Estimates for ideal, clean interfaces

According to ML-r²SCAN+rVV10, SnF₄(001)/SrF₂(111) has a work per unit area to separate the interface into two free surfaces of 0.19 J m-2.

According to ML-r²SCAN+rVV10, ZrTe₃(101̄)/MoO₃(100) (remark: this method failed a lab check: work of separation) has a work per unit area to separate the interface into two free surfaces of 0.55 J m-2.

According to ML-r²SCAN+rVV10, Ta(110)/HgF₂(110) (remark: this method failed a lab check: work of separation) has a work per unit area to separate the interface into two free surfaces of 4.68 J m-2.

At the ML-r²SCAN+rVV10 level, I4/mmm OsAl2(110) on P63mc BeO(10-10) shows a work per unit area to separate the interface into two free surfaces of 1.63 J m-2.